{"formula": "AlBCaO4", "sg": "I-4", "xc": "ML-DFT-r2SCAN", "average electron effective mass [m_e]": 0.53}